Surrogate-model predictions

Crystal; System; Functional; Result
wurtzite GaN; complex of the Fe_i defect and B on the Ga sublattice at nearest-neighbour separation; ML-predicted HSE06; binding energy (positive if they attract) (B_Ga(0) + Fe_i(0) → B_Ga–Fe_i(0)) 0.79 eV
monoclinic HfO2; N_O-N_O pair; ML-HSE06; binding energy in the neutral charge state 1.63 eV
monoclinic ZrO2; complex of strontium in place of one zirconium atom and a missing zirconium atom; estimated HSE06; defect-pair binding energy for Sr_Zr(-2) + v_Zr(-2) → Sr_Zr–v_Zr(-4) 0.74 eV
α-quartz SiO2; Cd_Si-Ge_Si pair; surrogate HSE06; binding energy (positive if they attract) (Cd_Si(+1) + Ge_Si(0) → Cd_Si–Ge_Si(+1)) 0.21 eV
4H-SiC; Sn on Si's site next to interstitial Li; ML-predicted HSE06; Fermi-level-dependent binding energy at mid-gap 0.17 eV